NiSi2(111)/1L MoSi2N4 junction | ML-r2SCAN+rVV10 with HSE06 band edges (remark: this method failed a lab check) | n-type barrier height: 0.83 eV